None of the values below was calculated or measured; each is a machine-learned estimate of what the named method would yield. Some random noise has been added.

The entry for the Sb4V cluster in α-germanium after capturing one Li atom in an interstitial position records the ML-estimated hybrid DFT (HSE06) incremental binding energy (separate cluster and interstitial minus the combined complex, all neutral) as about 0.8 eV.
The ML-estimated r²SCAN+rVV10 relaxed work of separation for Ag(001) in contact with TaSi2(11-21) across an interface containing 9.6 atoms/nm² of H (remark: this method has passed no lab check, and failed one on pairs that react) is 1.4 J m-2.
With exchange and correlation described by ML-estimated DFT (r2SCAN), the relaxed separation energy per unit area for NiAl(110) on WB(110) with S at 13.4 atoms per nm² trapped beneath the film (remark: not checked against measurements) is 1.6 J m-2.
The ML-estimated r²SCAN+rVV10 number for the relaxed work of separation of the Al3Sc(111)/C54-type TiSi2(111) junction incorporating 4.5 atoms/nm² of Mg (remark: this method has passed no lab check, and failed one on pairs that react) is 1.7 J m-2.
ML-estimated r²SCAN+rVV10 | an interface holding 3.4 atoms/nm² of N between Ag(111) and ZrO2-terminated BaZrO3(001) (remark: this method failed a lab check: a work of adhesion's change between two substrates) | relaxed adhesion energy (work per area to split the interface, minimized over which surface keeps the impurity) | about 0.31 J m-2
At the ML-estimated hybrid DFT (HSE06) level, the binding energy of the complex (neutral pair from neutral constituents, > 0 is attractive) for a pair made of aluminum in an interstitial position and a vacancy on the phosphorus sublattice in zincblende InP is about 2.4 eV.
Within the ML-estimated DFT (r2SCAN) approximation, the relaxed separation work (lower of the values for leaving the impurity on the film or on the substrate) for the Ti(0001)-on-WC-terminated W2C(110) interface carrying O at 8.8 atoms per nm² (remark: not checked against measurements) takes the value 3.32 J m-2.
The predicted binding energy of the complex (isolated defects minus complex) for neutral defects for a Fe$_{\mathrm{i}}$-Mo$_{\mathrm{i}}$ pair in cubic Sc$_{2}$O$_{3}$ (Ia$\bar{3}$), using ML-estimated hybrid DFT (HSE06), is 0.3 eV.
In the case of the Pt(111)/Pt-terminated PtCoO2(0001) boundary decorated with S at a coverage of 0.86 ML (remark: not checked against measurements), the relaxed work of separation from ML-estimated DFT (r2SCAN) is 1.2 J m-2.
System: the Zr interstitial sitting between the ZrRh3 film and the Si(001) surface (remark: an idealized interface); functional: ML-estimated DFT (r2SCAN); dopant segregation energy (best interface site relative to the semiconductor interior, negative if the interface is preferred): -2.7 eV.
The ML-estimated hybrid DFT (HSE06) value of the neutral-interstitial binding energy for a vacancy with four Be on neighbouring lattice sites in diamond cubic elemental silicon with a single F interstitial attached is 3.36 eV.
